ML estimates:

Within ML-r2SCAN+rVV10, triclinic K₂SnCl₇F₁₂ (space group P1) is found to have a predicted band gap of 0.72 eV.
Within ML-DFT (r2SCAN), Si₃Cd on a ZrO₂ substrate (remark: a learned potential made the glass) is found to have a unrelaxed work of separation of 1.58 J/m².